Estimates for ideal, clean interfaces

| Formula | Theory | Remark | Result |
|---|---|---|---|
| AgMg(110)/HfN(001) | ML-predicted r²SCAN+rVV10 | this method has passed no lab check, and failed one on pairs that react | work of separation (WoS) 1.76 J m⁻² |
| tetragonal InBi(001) grown on hexagonal Co(101̄1) | ML-predicted r²SCAN+rVV10 | - | work of interfacial separation 1.67 J m⁻² |
| orthorhombic Pd₂B(010) grown on cubic La₂O₃(110) | ML-predicted r²SCAN+rVV10 | this method failed a lab check: work of separation | work of interfacial separation 1.25 J m⁻² |
| cubic BaMoO₃(110) grown on cubic Mo₃Ga(110) | ML-predicted r²SCAN+rVV10 | - | work of interfacial separation 2.48 J m⁻² |
| trigonal Ta₂C(0001) grown on β-W(100) | ML-predicted r²SCAN+rVV10 | - | work of interfacial separation 5.86 J m⁻² |
| hexagonal Nb₃S₄(101̄0) grown on cubic LaPb₃(110) | ML-predicted r²SCAN+rVV10 | - | work of interfacial separation 1.59 J m⁻² |
| fluorite ThO₂(110) grown on cubic TbNiSb(110) | ML-predicted r²SCAN+rVV10 | - | work of interfacial separation 1.27 J m⁻² |
| cubic ScAl₃(100) grown on body-centered tetragonal In(110) | ML-predicted r²SCAN+rVV10 | - | work of interfacial separation 1.71 J m⁻² |
| Sr(001)/CaSnO₃(001) | ML-predicted r²SCAN+rVV10 | this method failed a lab check: a work of adhesion's change between two substrates | work of separation (WoS) 2.34 J m⁻² |
| orthorhombic CsS(010) grown on trigonal AlPO₄(0001) | ML-predicted r²SCAN+rVV10 | - | work of interfacial separation 1.3 J m⁻² |
| tetragonal Ni₂B(110) grown on AlB2-type YSi₂(101̄0) | ML-predicted r²SCAN+rVV10 | - | work of interfacial separation 4.58 J m⁻² |
| TiSi₂(010) (Fddd) grown on α-SnWO₄(010) | ML-predicted r²SCAN+rVV10 | this method failed a lab check: work of separation | work of interfacial separation 0.77 J m⁻² |
| MoSi2-type TaNi₂(001) grown on tetragonal Sr₂Nb₅O₉(001) | ML-predicted r²SCAN+rVV10 | - | work of interfacial separation 1.78 J m⁻² |
| Fd-3m LuRh2(100) on Pm-3m TmTl(100) | ML-predicted r²SCAN+rVV10 | - | work of interfacial separation 3.85 J m⁻² |
| tetragonal Sn(110) grown on fluorite-type NiSi₂(111) | ML-predicted r²SCAN+rVV10 | - | work of interfacial separation 1.49 J m⁻² |
| Cmcm Pd3S(001) on I-42m Cu2CdGeTe4(110) | ML-predicted r²SCAN+rVV10 | this method failed a lab check: work of separation | work of interfacial separation 1.72 J m⁻² |
| fcc Pd(110) grown on tetragonal NbPd₃(001) | ML-predicted r²SCAN+rVV10 | - | work of interfacial separation 4.75 J m⁻² |
| Pb(001)/CdF₂(111) | ML-predicted r²SCAN+rVV10 | this method failed a lab check: a work of adhesion's change between two substrates | work of separation (WoS) 0.56 J m⁻² |
| Pm-3m LaB6(111) on R-3c NaNO3(0001) | ML-predicted r²SCAN+rVV10 | this method failed a lab check: work of separation | work of interfacial separation 0.49 J m⁻² |
| orthorhombic CaAg(111) grown on tetragonal VNi₃(001) | ML-predicted r²SCAN+rVV10 | - | work of interfacial separation 2.63 J m⁻² |
| cubic Ir(111) grown on PbFCl-type LaSF(001) | ML-predicted r²SCAN+rVV10 | this method failed a lab check: work of separation | work of interfacial separation 1.82 J m⁻² |
| rhombohedral B₁₃C₂(011̄5) grown on cubic ScSb(100) | ML-predicted r²SCAN+rVV10 | - | work of interfacial separation 2.03 J m⁻² |
| tetragonal FeNi(100) grown on monoclinic Cu₂GeSe₃(010) | ML-predicted r²SCAN+rVV10 | this method failed a lab check: work of separation | work of interfacial separation 2.24 J m⁻² |
| α-ThSiO₄(110) grown on zircon-type YVO₄(110) | ML-predicted r²SCAN+rVV10 | - | work of interfacial separation 1.41 J m⁻² |